ML-r2SCAN predicts that Pr$_2$O$_3$ (P$\bar{3}$m1, No. 164) has an in-plane (ab) electron effective mass of 0.80 m_0.
ML-r2SCAN gives Bi$_2$Pb$_3$O$_9$ (P6$_3$/m, No. 176) an in-plane (ab) electron effective mass of 0.72 m_0.
ML-r2SCAN gives Be$_4$O$_3$S (I$\bar{4}$2m, No. 121) an in-plane (ab) electron effective mass of 0.48 m_0.
ML-r2SCAN+rVV10 predicts that CsK$_2$Bi$_2$Br$_9$ (P321, No. 150) has an in-plane (ab) electron effective mass of 0.65 m_0.
ML-r2SCAN+rVV10 gives Er$_3$SBr$_7$ (P3m1, No. 156) an in-plane (ab) electron effective mass of 1.03 m_0.
ML-r2SCAN+rVV10 predicts that Ca2AsBr (R-3m, rhombohedral) has an in-plane (ab) electron effective mass of 0.45 m_0.
ML-r2SCAN+rVV10 predicts that MgZn$_8$As$_2$Pb$_3$Cl$_{18}$ (P$\bar{3}$m1, No. 164) has an in-plane (ab) electron effective mass of 0.56 m_0.
ML-r2SCAN predicts that BiMg$_2$HoO$_6$ (R3, No. 146) has an in-plane (ab) electron effective mass of 0.56 m_0.